# Machine-learning estimates for materials that may not exist (not calculations)

ML-r²SCAN, quasi-harmonic to first order predicts that ordered Sn0.25Ge0.25Si0.5 (P-1) has a mean linear thermal expansion at 300 K by r2SCAN of 5 10⁻⁶/K.
ML-r²SCAN, quasi-harmonic to first order gives YPd3Se4 (Pm-3n) a mean linear thermal expansion at 300 K by r2SCAN of 9 10⁻⁶/K.
ML-r²SCAN+rVV10, quasi-harmonic to first order predicts that Cd3Ga2S6 (Imma) has a mean linear thermal expansion at 300 K by r2SCAN of 7 10⁻⁶/K.
ML-DFT-r2SCAN gives Rh3Si7 (Im-3m) a mean linear thermal expansion at 300 K of 8 ppm/K.
ML-r²SCAN+U gives MnTiGeO6 (P42nm) a mean linear thermal expansion at 300 K of 5 ppm/K.
ML-r²SCAN, quasi-harmonic to first order gives Au6Al2Si (Imm2) a mean linear thermal expansion at 300 K by r2SCAN of 15 10⁻⁶/K.
ML-r²SCAN, quasi-harmonic to first order predicts that In8Si15As9 (P-4m2) has a mean linear thermal expansion at 300 K by r2SCAN of 5 10⁻⁶/K.
ML-DFT-r2SCAN gives Li2Pd5P3 (Cmc2_1) a mean linear thermal expansion at 300 K of 15 ppm/K.